Surrogate-model predictions for known or invented materials (not simulated directly).

| compound | functional | remark | result |
|---|---|---|---|
| La0.5Bi0.5InO3/KNbO3 on LaGaO3(001) | an ML model of a dielectric-dependent hybrid with spin–orbit coupling | this method failed a lab check | conduction band offset (KNbO3 relative to La0.5Bi0.5InO3) -1.90 eV |
| KTa0.25Nb0.75O3/KNbO3 on PrScO3(001) | an ML model of a dielectric-dependent hybrid with spin–orbit coupling | this method failed a lab check | conduction band offset (KNbO3 relative to KTa0.25Nb0.75O3) -0.09 eV |
| KSb0.5Ta0.5O3–Ca0.5Sr0.5ZrO3 heterointerface, (001) orientation, at the in-plane lattice constant of KTaO3 | an ML model of a dielectric-dependent hybrid with spin–orbit coupling | this method failed a lab check | conduction band offset (Sr0.5Ca0.5ZrO3 relative to KTa0.5Sb0.5O3) 1.16 eV |
| LaScO3–Ca0.5Pb0.5Hf0.25Ge0.75O3 heterointerface, (001) orientation, at the in-plane lattice constant of BiScO3 | an ML model of a dielectric-dependent hybrid with spin–orbit coupling | this method failed a lab check | conduction band offset (Ca0.5Pb0.5Hf0.25Ge0.75O3 relative to LaScO3) -1.93 eV |
| YInO3–SrSnO3 heterointerface, (001) orientation, at the in-plane lattice constant of K0.5Ag0.5NbO3 | an ML model of a dielectric-dependent hybrid with spin–orbit coupling | this method failed a lab check | conduction band offset (SrSnO3 relative to YInO3) -1.23 eV |
| LaInO3/La0.5Bi0.5In0.5Y0.5O3 on LaScO3(001) | an ML model of a dielectric-dependent hybrid with spin–orbit coupling | this method failed a lab check | conduction band offset (La0.5Bi0.5In0.5Y0.5O3 relative to LaInO3) -0.17 eV |
| CaSnO3–NaSbO3 heterointerface, (001) orientation, at the in-plane lattice constant of SrTiO3 | an ML model of a dielectric-dependent hybrid with spin–orbit coupling | this method failed a lab check | conduction band offset (NaSbO3 relative to CaSnO3) -1.99 eV |
| Ba0.5Pb0.5Hf0.75Ti0.25O3–CaSnO3 heterointerface, (001) orientation, at the in-plane lattice constant of LaAl0.5Ga0.5O3 | an ML model of a dielectric-dependent hybrid with spin–orbit coupling | this method failed a lab check | conduction band offset (CaSnO3 relative to Ba0.5Pb0.5Hf0.75Ti0.25O3) 0.36 eV |
| CaTiO3/PbHf0.25Ge0.75O3 on Sr0.5Pb0.5Ti0.75Ge0.25O3(001) | an ML model of a dielectric-dependent hybrid with spin–orbit coupling | this method failed a lab check | conduction band offset (PbHf0.25Ge0.75O3 relative to CaTiO3) 0.05 eV |
| Na0.5Ag0.5NbO3/SrZrO3 on Ba0.5Pb0.5ZrO3(001) | an ML model of a dielectric-dependent hybrid with spin–orbit coupling | this method failed a lab check | conduction band offset (SrZrO3 relative to Na0.5Ag0.5NbO3) 2.29 eV |
| β-Al0.75In0.5Ga0.75O3–β-AlGa0.5In0.5O3 heterointerface, (−201) orientation, at the in-plane lattice constant of β-In0.25Ga1.75O3 | an ML model of a dielectric-dependent hybrid with spin–orbit coupling | this method failed a lab check | conduction band offset (β-AlIn0.5Ga0.5O3 relative to β-Al0.75In0.5Ga0.75O3) 0.10 eV |
| BiYO3–BaSnO3 heterointerface, (001) orientation, at the in-plane lattice constant of Ba0.5Pb0.5Hf0.75Ge0.25O3 | an ML model of a dielectric-dependent hybrid with spin–orbit coupling | this method failed a lab check | conduction band offset (BaSnO3 relative to BiYO3) -2.03 eV |
| PbSn0.25Hf0.75O3–Ca0.5Sr0.5HfO3 heterointerface, (001) orientation, at the in-plane lattice constant of BaSnO3 | an ML model of a dielectric-dependent hybrid with spin–orbit coupling | this method failed a lab check | conduction band offset (Sr0.5Ca0.5HfO3 relative to PbHf0.75Sn0.25O3) 1.92 eV |
| LaSc0.5Ga0.5O3–Ba0.5Sr0.5Hf0.25Sn0.75O3 heterointerface, (001) orientation, at the in-plane lattice constant of SrTi0.5Ge0.5O3 | an ML model of a dielectric-dependent hybrid with spin–orbit coupling | this method failed a lab check | conduction band offset (Ba0.5Sr0.5Hf0.25Sn0.75O3 relative to LaGa0.5Sc0.5O3) -1.93 eV |
| β-Ga2O3/β-AlGaO3 on β-Al0.25Ga1.75O3(010) | an ML model of a dielectric-dependent hybrid with spin–orbit coupling | this method failed a lab check | conduction band offset (β-AlGaO3 relative to β-Ga2O3) 1.10 eV |
| SrTiO3/PbTi0.75Ge0.25O3 on PbZr0.5Hf0.5O3(001) | an ML model of a dielectric-dependent hybrid with spin–orbit coupling | this method failed a lab check | conduction band offset (PbTi0.75Ge0.25O3 relative to SrTiO3) -0.19 eV |
| PbSnO3–PbZrO3 heterointerface, (001) orientation, at the in-plane lattice constant of Sr0.5Pb0.5SnO3 | an ML model of a dielectric-dependent hybrid with spin–orbit coupling | this method failed a lab check | conduction band offset (PbZrO3 relative to PbSnO3) 0.73 eV |
| CaTiO3–PbGe0.5Ti0.5O3 heterointerface, (001) orientation, at the in-plane lattice constant of LaLuO3 | an ML model of a dielectric-dependent hybrid with spin–orbit coupling | this method failed a lab check | conduction band offset (PbTi0.5Ge0.5O3 relative to CaTiO3) 0.14 eV |
| β-Al0.25In0.25Ga1.5O3–β-Al0.75In0.5Ga0.75O3 heterointerface, (−201) orientation, at the in-plane lattice constant of β-Al0.5Ga1.5O3 | an ML model of a dielectric-dependent hybrid with spin–orbit coupling | this method failed a lab check | conduction band offset (β-Al0.75In0.5Ga0.75O3 relative to β-Al0.25In0.25Ga1.5O3) 0.06 eV |
| Na0.5K0.5NbO3–BaTiO3 heterointerface, (001) orientation, at the in-plane lattice constant of KTaO3 | an ML model of a dielectric-dependent hybrid with spin–orbit coupling | this method failed a lab check | conduction band offset (BaTiO3 relative to K0.5Na0.5NbO3) 0.39 eV |
| PbTiO3–LaAlO3 heterointerface, (001) orientation, at the in-plane lattice constant of BiAl0.25Sc0.75O3 | an ML model of a dielectric-dependent hybrid with spin–orbit coupling | this method failed a lab check | conduction band offset (LaAlO3 relative to PbTiO3) 1.92 eV |
| PbSn0.25Hf0.75O3–Ca0.5Ba0.5SnO3 heterointerface, (001) orientation, at the in-plane lattice constant of LaGa0.25Sc0.75O3 | an ML model of a dielectric-dependent hybrid with spin–orbit coupling | this method failed a lab check | conduction band offset (Ba0.5Ca0.5SnO3 relative to PbHf0.75Sn0.25O3) -0.55 eV |
| Bi0.5Y0.5ScO3–KTaO3 heterointerface, (001) orientation, at the in-plane lattice constant of KTaO3 | an ML model of a dielectric-dependent hybrid with spin–orbit coupling | this method failed a lab check | conduction band offset (KTaO3 relative to Y0.5Bi0.5ScO3) -1.38 eV |
| PbZr0.25Ti0.75O3/KTa0.5Sb0.5O3 on CaZrO3(001) | an ML model of a dielectric-dependent hybrid with spin–orbit coupling | this method failed a lab check | conduction band offset (KTa0.5Sb0.5O3 relative to PbZr0.25Ti0.75O3) 1.03 eV |